These notes report only estimates from a machine-learned model of what the named methods would give, not calculations or measurements. Some random noise has been added.

Our ML-r2SCAN+rVV10 estimate of the work of separation (relaxed, with the impurity staying on whichever surface gives the lower energy) for Tl(0001) deposited over Ti at a coverage of 1 ML on O-terminated delafossite-type PtCoO2(0001) (remark: this method has passed no lab check, and failed one on pairs that react) is 1.6 J/m².
ML-r2SCAN meta-GGA | the interface between CuPd(110) and tugarinovite-type WO2(100) containing an amount of Zr equivalent to 1/3 ML (remark: not checked against measurements) | work of separation | 2.6 J/m²
With the ML-r2SCAN+rVV10 functional, the relaxed separation work for an overlayer of Fe(110) on MnP-type NiGe(011) with 1.9 atoms/nm² of S at the buried interface (remark: this method has passed no lab check, and failed one on pairs that react) works out to about 2.4 J/m².
When the Fe(110)/Pd-terminated delafossite-type PdCoO2(0001) boundary decorated with H at a coverage of 1/4 ML (remark: not checked against measurements) is treated with ML-r2SCAN meta-GGA, the relaxed separation work (lower of the values for leaving the impurity on the film or on the substrate) is 3.92 J/m².
If ML-r2SCAN meta-GGA is used for the CoAl(110)/Mo-terminated A15-type Mo3Si(001) stack with S at 7.7 atoms per nm² between the layers (remark: not checked against measurements), the resulting separation energy per unit area (after relaxation, impurity kept on the side that minimizes the energy) is 1.5 J/m².
With the ML-r2SCAN meta-GGA functional, the work of separation (relaxed separated slabs minus the joined interface, per unit area, with the impurity on its preferred side) for the Ag(001)/TaN(10-10) (tungsten carbide type) junction incorporating 6.5e14 N atoms per square centimetre (remark: not checked against measurements) works out to 1.3 J/m².
[ML-r2SCAN+rVV10] The work of separation (relaxed, with the impurity staying on whichever surface gives the lower energy) for an interface holding 2.4 Mg atoms per square nanometre between Ag(111) and Co2Si-type Ni2Si(210) (remark: this method has passed no lab check, and failed one on pairs that react) is 2.07 J/m².
Turning to fluorite-type CaF2(110) covered first with a sheet density of 1.1e15 S atoms per cm² and then with La(111) (remark: this method failed a lab check: a work of adhesion's change between two substrates), the ML-r2SCAN+rVV10 work of separation (relaxed, with the impurity staying on whichever surface gives the lower energy) amounts to about 0.7 J/m².
Next is the In(101)/ZrO2(111) (baddeleyite type) interface after the addition of O at an areal density of 5.4 nm^-2 (remark: this method failed a lab check: a work of adhesion's change between two substrates), where ML-r2SCAN+rVV10 puts the impurity-modified work of separation at 1.42 J/m².
For an overlayer of Al3Sc(111) on C40-type TaSi2(0001) with 7.6 atoms/nm² of Mg at the buried interface (remark: this method has passed no lab check, and failed one on pairs that react), the ML-r2SCAN+rVV10 relaxed work of adhesion is 1.9 J/m².
Applied to Sn(100) on TiSi2(010) (C49 type) with F at a coverage of 1.25 ML between them (remark: not checked against measurements), ML-r2SCAN meta-GGA gives the impurity-modified work of separation as 0.3 J/m².
For the Rh(111)/monoclinic tungsten trioxide-type WO3(010) stack with B at a coverage of 0.53 ML between the layers (remark: this method failed a lab check: a work of adhesion's change between two substrates), we find the ML-r2SCAN+rVV10 interfacial work of separation (both surfaces relaxed, impurity retained by the one that binds it more strongly) to be 1.2 J/m².
